Neither calculated nor measured, every value below is a machine-learned model's estimate of what the named method would find. Some random noise has been added.

Modelling a pair made of an As substitutional on O and a Mn interstitial in monoclinic hafnium dioxide with ML-HSE06, one finds that the binding energy (positive if they attract) (between neutral defects) is 3.45 eV.
The ML-HSE06 prediction for the binding energy E$_{b}$ for neutral defects (energy cost of separating the pair) of an As dopant on a Ti site complexed with an interstitial vanadium atom in tetragonal SrTiO$_{3}$ (I4/mcm, tetragonal) is 1.6 eV.
Applied to Co incorporated on the Ti sublattice complexed with a Ti interstitial in rutile (TiO2), ML-HSE06 gives the binding energy (positive if they attract) (between neutral defects) as 3.1 eV.
For a Sb–Nb defect pair (Sb_Zn–Nb_i) in B4 zinc(II) oxide, the binding energy Eb (positive = bound) for neutral pair from neutral constituents at the ML-HSE06 level of theory is 2.0 eV.
With the ML-HSE06 functional, the binding energy E_b for neutral defects (energy cost of separating the pair) for the complex formed by a Ru interstitial and a Ba-on-Ga substitution in wurtzite GaN (P6_3mc, #186) works out to about 3.3 eV.
In the case of Co on W's site next to Zr on W's site in 2H-WSe2 (P63/mmc), the binding energy of the complex (neutral defects, positive means attraction) from ML-HSE06 is 0.6 eV.
With exchange and correlation described by ML-HSE06, the complex binding energy for neutral pair from neutral constituents (positive means attraction) for Zn on W's site next to interstitial Zn in 2H-WS2 (P63/mmc) is 2.3 eV.
In ML-HSE06, the pair binding strength (energy by which the neutral pair lies below its separate neutral constituents) associated with Sb occupying one Te site next to an adsorbed W atom in monolayer MoTe2 is about 1.3 eV.
Within ML-HSE06, the E_bind for neutral pair from neutral constituents (positive = bound) for F on O's site next to S on O's site in monoclinic ZrO2 (P21/c) comes to 0.2 eV.
Our ML-HSE06 estimate of the E_b for neutral pair from neutral constituents (positive means attraction) for a vacancy of N next to interstitial Pd in beta-Si3N4 (P63/m) is about 4.8 eV.
For the E_bind (neutral defects, energy released on pairing) of the Si–Se complex (SiTe–SeTe) in zinc-blende ZnTe, ML-HSE06 yields about -0.01 eV.
Here the binding energy of the complex for neutral defects (energy cost of separating the pair) for the Ag$_\text{i}$–Ag$_\text{Al}$ complex in zinc blende AlAs (F-43m, #216) is given by ML-HSE06 as 1.6 eV.
This section concerns an Al-site vacancy complexed with a Bi atom occupying a La lattice site in rhombohedral lanthanum aluminum oxide, whose E_bind (neutral defects, energy released on pairing) in ML-HSE06 is about 3.7 eV.
The ML-HSE06 value of the pair binding energy (neutral charge states, negative if unbound) for the nearest-neighbour configuration of one Ga atom in place of a host W atom and one Mn atom adsorbed on the sheet in monolayer WSe2 is 3.6 eV.
Note that the ML-HSE06 pairing energy (neutral pair from neutral constituents, positive = bound) for S on O's site next to interstitial Ag in wurtzite BeO (P63mc) is 0.1 eV.
